Machine-learning estimates, not calculations

{"formula": "tetragonal Mo₅Si₃ (110) on an α-AlAsO₄ (01-12) substrate", "xc": "surrogate r2SCAN+rVV10", "remark": "this method failed a lab check: work of separation", "interface separation energy [J m⁻²]": 2.3}